Estimates, from a fitted model

compound | ML-estimated band gap [eV]
Ti1.007S1.8O0.2: 0.55
Ta3SiS6: 0.91
Cs2.97K0.03CoI4NO3: 2.50
Ba2As1.4Bi0.6Se5: 1.23
CsNdSe2 (cesium neodymium selenide): 2.95
KEuSO: 2.08
Li2Mo3Se3O16: 3.26
SrPdF6 (strontium palladium fluoride): 2.94
La2HfP3Cl: 0.84
Mn6As0.5P0.5S5Br: 1.95
Ag0.1Na0.9CeSe2: 2.10
FeRu0.15Ta0.85O4 (iron ruthenium tantalum oxide): 1.93
La0.56C0.021Zr0.009Ga0.41N: 2.62
KTi2Ru0.05Bi0.95O6: 3.19
Na4Ge2Pd3Se3O9: 1.93
NbW2NO8: 2.73